# Properties predicted by machine learning for real and hypothetical materials

When KGeSb in P6₃mc, hexagonal is calculated with ML-r2SCAN+rVV10, the vib. free energy (298 K) is -51 meV per atom.
We ran ML-r2SCAN+U on Co₂Cr(AsO₄)₃ in C2/c, monoclinic and found that its vib. free energy (298 K) is 52 meV per atom.
When LaBiSb2O8 in I-4m2 is calculated with ML-r²SCAN, the vib. free energy (298 K) is 23 meV per atom.
When Zn₂Si₂Sb₃As in Cmcm, orthorhombic is calculated with ML-r2SCAN+rVV10, the vib. free energy (298 K) is -22 meV per atom.
We ran ML-r2SCAN+rVV10 on AuTlSe2 in I-42m and found that its vib. free energy (298 K) is -76 meV per atom.
We ran ML-r2SCAN+rVV10 on CdCa2Se4 in I-42m and found that its vib. free energy (298 K) is -44 meV per atom.
We ran ML-r²SCAN on La2YNbO7 in Imma and found that its vib. free energy (298 K) is 23 meV per atom.
When calcium zinc oxysulfide in C2/c, monoclinic is calculated with ML-r²SCAN, the vib. free energy (298 K) is 8 meV per atom.
We ran ML-r2SCAN+U on SrYCoO₄ in I4mm, tetragonal and found that its vib. free energy (298 K) is 37 meV per atom.
When Bi₃NF₆ in Pbcm, orthorhombic is calculated with ML-r²SCAN, the vib. free energy (298 K) is -11 meV per atom.
When CaIrCl₆ in C2/c, monoclinic is calculated with ML-r2SCAN+rVV10, the vib. free energy (298 K) is -21 meV per atom.
When Co3N2Se2 in P-3 is calculated with ML-r²SCAN, the vib. free energy (298 K) is 13 meV per atom.
We ran ML-r²SCAN on YTaSi₂O₈ in I4̄m2, tetragonal and found that its vib. free energy (298 K) is 69 meV per atom.
When B₂TeSe₄ in I4/m, tetragonal is calculated with ML-r2SCAN+rVV10, the vib. free energy (298 K) is 1 meV per atom.
When Tl₂HfO₅ in C2/c, monoclinic is calculated with ML-r²SCAN, the vib. free energy (298 K) is 13 meV per atom.
We ran ML-r²SCAN on KRbTcH₉ in P1, triclinic and found that its vib. free energy (298 K) is 140 meV per atom.
We ran ML-r²SCAN on Sn2V in P63/mmc and found that its vib. free energy (298 K) is -41 meV per atom.
We ran ML-r²SCAN on TlCsF₂ in C2/c, monoclinic and found that its vib. free energy (298 K) is -63 meV per atom.
We ran ML-r²SCAN on BaAl₂SiO₃N₂ in P2₁2₁2₁, orthorhombic and found that its vib. free energy (298 K) is 65 meV per atom.
When C₂H₆AlBr₃Se in Pbcm, orthorhombic is calculated with ML-r2SCAN+rVV10, the vib. free energy (298 K) is 129 meV per atom.
When Y₃Gd₅O₁₂ in I2₁2₁2₁, orthorhombic is calculated with ML-r²SCAN, the vib. free energy (298 K) is 25 meV per atom.
When CaFeO₂ in Cmcm, orthorhombic is calculated with ML-r²SCAN, the vib. free energy (298 K) is 27 meV per atom.
We ran ML-r²SCAN on Sr₃GdHO₄ in I4/mcm, tetragonal and found that its vib. free energy (298 K) is 16 meV per atom.
When Na2GeCl6 in I41/acd is calculated with ML-r²SCAN, the vib. free energy (298 K) is -27 meV per atom.
We ran ML-r2SCAN+rVV10 on La₃InN in Pm3̄m, cubic and found that its vib. free energy (298 K) is -43 meV per atom.
We ran ML-r²SCAN on ZrTi₅N₅ in P2₁3, cubic and found that its vib. free energy (298 K) is 50 meV per atom.
We ran ML-r²SCAN on Li₁₀TiZnBi₂As₂O₁₆ in P2/c, monoclinic and found that its vib. free energy (298 K) is 46 meV per atom.
When Ba3Ca3Bi2N2 in P63/mmc is calculated with ML-r2SCAN+rVV10, the vib. free energy (298 K) is -40 meV per atom.
We ran ML-r²SCAN on CsTaCu2O4 in P-62m and found that its vib. free energy (298 K) is 4 meV per atom.
We ran ML-r²SCAN on Ca₂AuO₃ in P1̄, triclinic and found that its vib. free energy (298 K) is 17 meV per atom.
When Sr₃BaTe₄ in Cmmm, orthorhombic is calculated with ML-r2SCAN+rVV10, the vib. free energy (298 K) is -65 meV per atom.
We ran ML-r2SCAN+rVV10 on plutonium triiodide in Cmcm, orthorhombic and found that its vib. free energy (298 K) is -81 meV per atom.